Learned estimates of DFT results for known or invented materials (not calculations).

formula, space group, case, functional, remark, result
HgIn4As4Te, R3m, Hg on In's site, ML-HSE06, further charges may be stable, transition level above valence band (0/-1) 0.01 eV
SrCu2GeAs, I4mm, -, ML-PBEsol, -, energy of formation -0.51 eV/atom